junction between β-Al₀.₅In₀.₂₅Ga₁.₂₅O₃ and β-(InₓGa₁₋ₓ)₂O₃ (x = 0.25), (010) orientation, at the in-plane lattice constant of β-Ga₂O₃
functional: an ML model of a dielectric-dependent hybrid + spin-orbit coupling
remark: this method failed a lab check
conduction band offset (β-In₀.₅Ga₁.₅O₃ relative to β-Al₀.₅In₀.₂₅Ga₁.₂₅O₃): -0.72 eV